ML-r2SCAN predicts that Pt3CuAl15La3 (P4/mmm) has a plasma energy of 4.01 eV.

ML-r2SCAN+rVV10 gives YSc2Se (Cmcm) a plasma energy of 2.21 eV.

ML-r2SCAN gives Pd4VLa5 (P4/mmm) a plasma energy of 3.30 eV.

ML-r2SCAN predicts that Ti10Ni5Sn3 (R3m) has a plasma energy of 1.16 eV.

ML-r2SCAN predicts that Ga3Cu2Mg (Immm) has a plasma energy of 6.08 eV.

ML-r2SCAN gives Mo6CuSe8 (R-3) a plasma energy of 1.49 eV.

ML-r2SCAN predicts that InNi5Mg2Si2 (P4/mbm) has a plasma energy of 4.24 eV.

ML-r2SCAN gives NiZrZn3 (C2/m) a plasma energy of 3.55 eV.

ML-r2SCAN predicts that LuNpON (Pmma) has a plasma energy of 2.48 eV.

ML-r2SCAN gives Bi4ZnIr3Sr2 (P-4m2) a plasma energy of 3.66 eV.

ML-r2SCAN gives YU11Ga (C2/m) a plasma energy of 2.63 eV.

ML-r2SCAN gives AuIr2Ca8 (Cm) a plasma energy of 2.19 eV.

ML-r2SCAN predicts that Ir5Ni25Co6Ta4 (Fmm2) has a plasma energy of 2.60 eV.

ML-r2SCAN gives In2CoSi3 (P6/mmm) a plasma energy of 5.05 eV.

ML-r2SCAN gives Al3PdY10 (P63/mmc) a plasma energy of 1.44 eV.

ML-r2SCAN predicts that CoLa (R-3m) has a plasma energy of 2.43 eV.

ML-r2SCAN+rVV10 gives Sc3SiTe2 (C2/m) a plasma energy of 3.20 eV.

ML-r2SCAN predicts that Sn2Hf5 (R-3m) has a plasma energy of 2.96 eV.

ML-r2SCAN predicts that MgLaBa2 (P4mm) has a plasma energy of 1.88 eV.

ML-r2SCAN predicts that Sn6Ga5V2Yb10 (P63/mcm) has a plasma energy of 1.27 eV.

ML-r2SCAN predicts that RhPt2Ni4Zn7MgY5 (Amm2) has a plasma energy of 3.57 eV.

ML-r2SCAN gives Ir2Fe6Ga2MnTa6 (P4/mmm) a plasma energy of 2.64 eV.

ML-r2SCAN+rVV10 gives Y3MnSb8Pd3Ru (Amm2) a plasma energy of 3.20 eV.

ML-r2SCAN gives Hg2Al22Sc17Mg17 (P-31m) a plasma energy of 2.35 eV.

ML-r2SCAN gives Ag3PdGaO4 (P-3m1) a plasma energy of 1.90 eV.

ML-r2SCAN predicts that GaFeY2 (Amm2) has a plasma energy of 2.37 eV.

ML-r2SCAN gives ScLaGe (P4/nmm) a plasma energy of 2.12 eV.

ML-r2SCAN gives Ta7B2 (C2/m) a plasma energy of 3.46 eV.

ML-r2SCAN gives Ni4Pd2Li3 (P-3m1) a r2SCAN plasma frequency of 4.84 eV.

ML-r2SCAN gives Co6FeTaZr (Pm) a r2SCAN plasma frequency of 2.62 eV.

ML-r2SCAN gives Rh6Al2B (Fm-3m) a plasma energy of 4.97 eV.

ML-r2SCAN gives Ca4HfIr3O12 (Immm) a plasma energy of 1.45 eV.